Estimates, from a fitted model

# ML-estimated band-gap energy [eV]
Nd4Se3O2.8S1.2 | 1.78
Cu2GeS2.63Se0.37 | 1.53
CsSr0.03Eu0.97Br3 [Pnma, #62] | 2.92
Bi4Pb6.95Ca0.05Se13 | 0.26
Ce0.8La0.2O1.925 [Fm-3m] | 3.18
Co1.68Ag0.32HgSnSe4 [I-4] | 0.77
Ga4Se3 | 1.37
CsMgSe3Y | 2.90
In2La(TaO4)3 | 4.15
Cd0.75In0.525Ga1.575Ag0.2Te4 | 1.20
BaLuBiO4 | 3.00
SrCd2N2 [P-3m1] | 1.03
V4H2O11 | 2.03
PbSe0.75S0.25 | 0.25
CsEuI0.15Br2.85 | 2.85
PbTe0.5Se0.28Ti0.07S0.15 | 0.40